Machine-learning estimates, not calculations

formula & theory & remark & work of separation [J/m²] \\
\hline
Ba(110) coating on B-terminated YB2(0001) & ML-estimated r²SCAN+rVV10 & this method has passed no lab check, and failed one on pairs that react & 3.22 \\
TbMg(111)/HfTe2(0001) & ML-estimated r²SCAN+rVV10 & - & 1.8 \\
Fd-3m Ca2Ta2O7(110) on R-3c NdAlO3(10-14) & ML-estimated r²SCAN+rVV10 & - & 1.23 \\
Mo(110)/NaInSe2(10-14) & ML-estimated r²SCAN+rVV10 & this method failed a lab check: work of separation & 2.03 \\
Zr5Al3C(10-11)/InS(010) & ML-estimated r²SCAN+rVV10 & this method failed a lab check: work of separation & 2.65 \\
LiGa(111)/Sc2C(0001) & ML-estimated r²SCAN+rVV10 & - & 1.62 \\
R-3m Bi(0001) on Pm-3m NdHg(100) & ML-estimated r²SCAN+rVV10 & - & 1.7 \\
ZrSe3(001)/LiH(100) & ML-estimated r²SCAN+rVV10 & - & 0.41 \\